Machine-learning estimates, not calculations

{"formula": "theta-Al₂O₃", "case": "Fᵢ–P_O center", "xc": "surrogate HSE", "remark": "shallow levels aren't counted", "transition level below conduction band (+4/+3) [eV]": 5.82}
{"formula": "monoclinic ZrO₂", "sg": "P2₁/c", "case": "Cu_Zr–Ba_Zr center", "xc": "estimated HSE", "remark": "shallow levels aren't counted", "transition level below conduction band (-1/-2) [eV]": 3.26}
{"formula": "monoclinic HfO₂", "sg": "P2₁/c", "case": "Cuᵢ–Ti_Hf center", "xc": "ML-estimated HSE", "remark": "shallow levels aren't counted", "transition level below conduction band (+1/0) [eV]": 2.35}
{"formula": "beta-Ga₂O₃", "case": "Gaᵢ–Sn_Ga center", "xc": "surrogate HSE", "remark": "shallow levels aren't counted", "transition level below conduction band (+4/+2) [eV]": 1.08}
{"formula": "molybdenite (MoS₂)", "sg": "P6₃/mmc", "case": "Liᵢ–Y_Mo center", "xc": "ML-HSE", "remark": "shallow levels aren't counted", "transition level below conduction band (0/-1) [eV]": 1.14}
{"formula": "zinc-blende SiGe", "sg": "F-43m", "case": "interstitial Fe next to interstitial Na, an ordered alloy", "xc": "ML-HSE", "remark": "shallow levels aren't counted", "transition level below conduction band (+2/+1) [eV]": 0.91}
{"formula": "alpha-quartz SiO₂", "sg": "P3₂21", "case": "Fe_Si–Br_O center", "xc": "ML-predicted HSE", "remark": "shallow levels aren't counted", "transition level below conduction band (0/-1) [eV]": 1.12}
{"formula": "c-In₂O₃", "case": "Mn_In–Ba_In center", "xc": "surrogate HSE", "remark": "shallow levels aren't counted", "transition level below conduction band (0/-1) [eV]": 0.67}
{"formula": "diamond cubic Si", "sg": "Fd-3m", "case": "Pd on Si's site next to Sn on Si's site", "xc": "ML-predicted HSE", "remark": "shallow levels aren't counted", "transition level below conduction band (0/-1) [eV]": 0.17}
{"formula": "wurtzite AlN", "sg": "P63mc", "case": "As on N's site next to Ca on Al's site", "xc": "ML-estimated HSE", "remark": "shallow levels aren't counted", "transition level below conduction band (+1/0) [eV]": 4}